Machine-learning estimates, not calculations

Si-I, Sn–Mn defect pair (Sn_Si–Mnᵢ) by ML-predicted DFT-HSE06 (remark: shallow levels aren't counted) → (+2/+1) defect level above the top of the valence band 0.34 eV